Estimated by a model fitted to DFT

Compound, Functional, Remark, Work of separation W_sep [J m⁻²]
Pm-3m PrB6(111) on Pm-3m MgPd(111), estimated r2SCAN+rVV10, -, 2
tetragonal HfO2(001)/tetragonal ZrO2(001) interface, estimated r2SCAN+rVV10, -, 2.6
TiB(101)/Au(100) interface, estimated r2SCAN+rVV10, -, 4.1
cubic LaAlO3(110)/ScTaO4(010) interface, estimated r2SCAN+rVV10, -, 1.9
Pm-3m YAg(111) on Pbcn FeAl3Si2(001), estimated r2SCAN+rVV10, -, 3
P-3m1 NiTe2(0001) on Pm-3m CuAu3(111), estimated r2SCAN+rVV10, -, 1.2
TiC(100)/tetragonal GeO2(100) interface, estimated r2SCAN+rVV10, this method failed a lab check: work of separation, 0.5
MoP(10-10)/Ca3PN(100) interface, estimated r2SCAN+rVV10, this method failed a lab check: work of separation, 2
Al(111) on ZrC(110) (rock salt structure), estimated r2SCAN+rVV10, "this method has passed no lab check, and failed one on pairs that react", 3.8
Cu3Au(111)/VC(001), estimated r2SCAN+rVV10, "this method has passed no lab check, and failed one on pairs that react", 2.2
CuInO2(01-12)/YVO4(110) interface, estimated r2SCAN+rVV10, -, 0.9
Ca2ZnN2(001)/ZnF2(100) interface, estimated r2SCAN+rVV10, -, 0.7